Estimates for ideal, clean interfaces

film of delafossite PtCoO₂(011̄2) on tetragonal InGaAs₂(100) [zincblende (110)] / surrogate r2SCAN+rVV10 (remark: this method failed a lab check: work of separation) / work of separation 1.5 J/m2
film of TiSi₂(021) (Cmcm) on cubic LaH₂(111) / surrogate r2SCAN+rVV10 / work of separation 2.1 J/m2